Estimates from a network trained on simulations (not simulated directly)

ML-r2SCAN gives ordered Cs0.5Rb0.5CdP [P42/nnm] a mean electron mass of 0.192 m_e.